Surrogate-model predictions

surrogate r2SCAN+rVV10 run on Pm-3n V3Sn(100) on P63/mmc TaS2(0001) finished: work of separation = 2.26 J/m²
surrogate r2SCAN+rVV10 run on Cu2SnTe3(101) [Imm2] grown on ZnSb(001) [Pbca] (remark: this method failed a lab check: work of separation) finished: work of separation = 0.7 J/m²
surrogate r2SCAN+rVV10 run on Co(100) [Fm-3m] grown on SrGeTeO6(11-20) [P312] (remark: this method failed a lab check: work of separation) finished: work of separation = 2.15 J/m²
surrogate r2SCAN+rVV10 run on Nb5Te4(110) [I4/m] grown on ZrRu(110) [Pm-3m] finished: work of separation = 1.89 J/m²